formula	space group	system	method	remark	result
IrTe₆Br₃	No. 167	Br-site Se (SeBr)	ML-r2SCAN+rVV10 with HSE06 band edges	further charges may be stable	(−/0) acceptor level above the valence band 0.5 eV
Pd₇Ga₃₆AlCa₁₂	No. 148	-	ML-r2SCAN meta-GGA	-	ΔEf -0.5 eV atom⁻¹
amorphous 51.8Al₂O₃–23.7Y₂O₃–24.6HfO₂ (mol%)	-	-	ML-r2SCAN meta-GGA	a learned potential made the glass	static dielectric constant ε0 13
LiZnP(110)/CaF₂(111) heterostructure	-	-	ML-r2SCAN+rVV10 with HSE06 band edges	-	Ev(LiZnP) - Ev(CaF₂) 6.1 eV
amorphous 70.9Y₂O₃–29.1TiO₂ (mol%)	-	-	ML-r2SCAN+rVV10	a learned potential made the glass	energy of formation -3.8 eV atom⁻¹
ML ZrSe₃ contacted by In(101)	-	-	ML-r2SCAN+rVV10	-	work of adhesion W_adh for rigid separation 0.8 J m-2
W(110) on MoC(10−11) (tungsten carbide structure)	-	-	ML-r2SCAN+rVV10	this method failed a lab check	work of interfacial separation per unit area 4.9 J m-2
Cr2V4S9	C2/c	(100) surface	ML-r2SCAN+rVV10	-	specific surface energy 0.9 J m-2
Sb in Cu at 800 K	-	-	ML-r2SCAN meta-GGA	-	GB segregation free energy -0.7 eV
In2Co3Cu4O13	P-1	-	ML-r2SCAN+U	-	conduction-band effective mass 3 m_0
B₂SF₄	No. 5	-	ML-r2SCAN+rVV10	-	conduction-band effective mass 1.1 m_0
Sn₅Sc₂O₁₃	No. 146	-	ML-r2SCAN meta-GGA	without LO-TO splitting	maximum zone-center phonon frequency (no LO-TO splitting) 736 cm⁻¹
BiSrO₂Br	No. 63	Sr-site Li (LiSr), in the growth that favours it most	ML-r2SCAN with HSE06 band edges	further charges may be stable	defect formation enthalpy with the Fermi energy at midgap 0.3 eV
interface of β-Al₀.₇₅In₀.₂₅GaO₃ with β-Al₁.₂₅In₀.₂₅Ga₀.₅O₃ (substrate: β-Al₂O₃(2̄01))	-	-	an ML model of a dielectric-dependent hybrid+SOC	this method failed a lab check	Ev(β-Al₀.₇₅In₀.₂₅GaO₃) - Ev(β-Al₁.₂₅In₀.₂₅Ga₀.₅O₃) 0.2 eV
interface of In₀.₇₅Ga₀.₂₅As with GaAs₀.₃₇₅Sb₀.₆₂₅ (substrate: AlAs(001))	-	-	ML-HSE06+SOC	this method failed a lab check	Ev(In₀.₇₅Ga₀.₂₅As) - Ev(GaAs₀.₃₇₅Sb₀.₆₂₅) -0.5 eV
BaHfB₂O₆	No. 167	Ba-site K (KBa)	ML-r2SCAN with HSE06 band edges	further charges may be stable	(−/0) acceptor level above the valence band 1.1 eV